Approximate values: calculated results with some random noise added.

At the approximate HSE06 level, the energy of the highest-lying transition state in which the impurity atom moves for v_As-mediated Te_As diffusion in cubic AlAs (F-43m, zinc-blende, q = +2) (remark: The guest and the vacancy have formal charges of one sign, so they may repel, and be kept together only by the definition) is 2.7 eV.
Next is v_Si-mediated Se_Si diffusion in cubic Si (Fd-3m, diamond-cubic, q = +1, unpaired electrons: 1) (remark: The lowest form's or the saddle's largest moves, in the smaller cell and then in HSE06, add up to over 0.8 Å, so HSE06's value is less sure), where approximate r2SCAN puts the energy of the highest-lying transition state in which the impurity atom moves at 1.0 eV.
Estimated energy of the highest-lying transition state in which the impurity atom moves for v_Ga-mediated Ti_Ga diffusion in cubic GaP (F-43m, zinc-blende, q = -2) (approximate r2SCAN): about 1.3 eV.
When v_Cd-mediated Be_Cd diffusion in cubic CdTe (F-43m, zinc-blende, q = -2) (remark: The lowest form's or the saddle's largest moves, in the smaller cell and then in HSE06, add up to over 0.8 Å, so HSE06's value is less sure) is treated with approximate r2SCAN, the energy of the highest-lying transition state in which the impurity atom moves is about 1.22 eV.
Using approximate HSE06, we find that the energy of the highest-lying transition state in which the impurity atom moves for v_Si-mediated S_Si diffusion in cubic SiC (F-43m, 3C, q = 0, unpaired electrons: 2) is 1.5 eV.
In approximate r2SCAN, the energy of the highest-lying transition state in which the impurity atom moves associated with Na migration by the vacancy mechanism in CaF2 (Fm-3m, fluorite-type, on Ca's site, paired with a vacancy of Ca, charge -3) (remark: The guest and the vacancy have formal charges of one sign, so they may repel, and be kept together only by the definition) is 1.97 eV.
Result for v_Ag-mediated Si_Ag diffusion in cubic Ag (Fm-3m, fcc), approximate r2SCAN level, energy of the highest-lying transition state in which the impurity atom moves: 0.11 eV.
Approximate r2SCAN predicts the energy of the highest-lying transition state in which the impurity atom moves for v_Co-mediated Ru_Co diffusion in hexagonal Co (P6_3/mmc, hcp) to be 0.46 eV.
Turning to Y migration by the vacancy mechanism in In2O3 (Ia-3, bixbyite, on In's site, paired with a vacancy of In, charge -3), the approximate HSE06 energy of the highest-lying transition state in which the impurity atom moves amounts to about 2.23 eV.
The approximate r2SCAN number for the energy of the highest-lying transition state in which the impurity atom moves of v_Ti-mediated Co_Ti diffusion in hexagonal Ti (P6_3/mmc, hcp) (remark: The search reached its limit of time before it had tried every likely hop, so a lower path is likelier than usual) is 0.9 eV.
Method: approximate r2SCAN; property: energy of the highest-lying transition state in which the impurity atom moves; structure: v_Rh-mediated Ga_Rh diffusion in cubic Rh (Fm-3m, fcc); value: about 0.8 eV.
The approximate r2SCAN result for the energy of the highest-lying transition state in which the impurity atom moves of P migration by the vacancy mechanism in SiC (P63mc, 4H, on Si's site, paired with a vacancy of Si, charge +1) (remark: The program warned of excitonic_instability at the lowest form or on the highest hop, so an electronic state may not be the lowest; At the highest saddle the closed shell isn't the lowest electronic state; If the spin changes on the way, to 2 unpaired electrons, the barrier in r2SCAN could be as low as 5.53 eV; If the spin changes on the way, to 2 unpaired electrons, the barrier in HSE06 could be as low as 6.24 eV) is 5.79 eV.
Next is v_O-mediated F_O diffusion in cubic MgO (Fm-3m, rock-salt, q = +1) (remark: At the highest saddle the closed shell isn't the lowest electronic state), where approximate HSE06 puts the energy of the highest-lying transition state in which the impurity atom moves at about 4.12 eV.
The approximate r2SCAN result for the energy of the highest-lying transition state in which the impurity atom moves of v_Ti-mediated Ag_Ti diffusion in orthorhombic TiSi2 (Fddd, C54) is about 1.44 eV.
Our approximate r2SCAN estimate of the energy of the highest-lying transition state in which the impurity atom moves for v_Mo-mediated Cu_Mo diffusion in cubic Mo (Im-3m, bcc) is about 0.66 eV.
What does approximate HSE06 give for the energy of the highest-lying transition state in which the impurity atom moves of v_Zn-mediated Ti_Zn diffusion in cubic ZnS (F-43m, zinc-blende, q = 0)? about 0.7 eV.
